ML-r2SCAN+rVV10 and r2SCAN gives BaBeS2 (Pmn21) a largest longitudinal open-circuit electric field per unit uniaxial stress of 58 mV m/N.
ML-r2SCAN+rVV10 shifted to the HSE06 gap gives Sn16H18ClSr3O (P-1) a 589 nm birefringence of 0.6.